README: all listed values are machine-learned estimates of what the stated method would give and should not be cited as calculations or measurements. Some random noise has been added.

Based on estimated DFT-HSE06, the total binding energy (fully separated minus clustered, neutral charge states throughout) for the vacancy-dopant cluster Ga3ZnV in elemental silicon-I is estimated at 5.7 eV.
Result for the dopant-decorated vacancy As2Mg2V in diamond cubic silicon (remark: all defects neutral), estimated DFT-HSE06 level, total binding energy: 7.2 eV.
The entry for La on Si's site next to interstitial Nb in zinc-blende SiGe (F-43m, an ordered alloy) records the estimated DFT-HSE06 E<sub>b</sub> for neutral defects (positive = bound) as 2.1 eV.
We consider the Mo_i defect bound to a single S2V defect in Ge (remark: all defects neutral), for which the estimated DFT-HSE06 incremental interstitial binding energy is 2.21 eV.
For the vacancy-dopant cluster Be3SnV in diamond-cubic germanium, the estimated DFT-HSE06 total complex binding energy (summed formation energies of the neutral constituents minus that of the neutral cluster) is 2.4 eV.
The estimated DFT-HSE06 pairing energy (neutral defects, isolated defects minus complex) for a ruthenium–platinum defect pair (Ru(Ge)–Ptᵢ) in zinc-blende Si₀.₅Ge₀.₅ (ordered alloy) is about 1.4 eV.
We consider diamond cubic Si (Fd-3m) containing an interstitial N atom attached to a complex of one vacancy and two Bi on adjoining lattice sites, for which the estimated DFT-HSE06 trapping energy (energy released when the neutral cluster binds one more neutral interstitial) is 2.4 eV.
With estimated DFT-HSE06, the association energy for neutral defects (energy released on pairing) for a sulfur–indium defect pair (S_i–In_Ge) in zinc-blende GeSi (alloy in an ordered configuration) is about 0.4 eV.
Question: For interstitial Na next to interstitial Zr in zinc-blende SiGe (F-43m, an ordered alloy), what is the binding energy E_b (isolated defects minus complex) for neutral defects in estimated DFT-HSE06? Answer: about 0.84 eV.
Estimated DFT-HSE06 trapping energy (energy released when the neutral cluster binds one more neutral interstitial) for an interstitial Zn atom attached to the vacancy-dopant cluster N2V in diamond cubic Si (Fd-3m): 3.7 eV.
We consider the Li_i defect attached to the vacancy-centred BeV cluster in diamond cubic Si (Fd-3m) (remark: all defects neutral), for which the estimated DFT-HSE06 stepwise interstitial binding energy is about 2.1 eV.
The estimated DFT-HSE06 data give the binding energy of the added interstitial for interstitial Ti trapped by the B2V cluster in elemental silicon-I (remark: all defects neutral) as about 3.6 eV.
For the Li–Nb complex (Li<sub>Ge</sub>–Nb<sub>i</sub>) in diamond-cubic germanium (#227), the E<sub>bind</sub> (neutral pair from neutral constituents, > 0 is attractive) expected from estimated DFT-HSE06 is 2.4 eV.
Result for Co on Si's site next to Nb on Si's site in diamond cubic Si (Fd-3m), estimated DFT-HSE06 level, association energy (positive if bound) for neutral defects: 2.4 eV.
The estimated DFT-HSE06 data give the pairing energy for neutral pair from neutral constituents (positive = bound) for the gallium–zinc complex (Ga_Si–Zn_i) in zinc-blende GeSi (ordered alloy structure) as about 1.71 eV.
With the estimated DFT-HSE06 functional, the binding energy (positive if they attract) (between neutral defects) for the ($\mathrm{Be_{Si}}$–$\mathrm{C_{i}}$) defect complex in zinc blende Si$_{0.5}$Ge$_{0.5}$ (modeled as an ordered alloy) works out to 1.85 eV.
According to estimated DFT-HSE06, the binding energy (positive if they attract) (between neutral defects) for a Cu substitutional adjacent to an As substitutional in silicon equals about 1.5 eV.
Method: estimated DFT-HSE06; property: total complex binding energy (summed formation energies of the neutral constituents minus that of the neutral cluster); structure: the Se3ZnV cluster in diamond-cubic germanium (Fd-3m, #227); value: 7.6 eV.
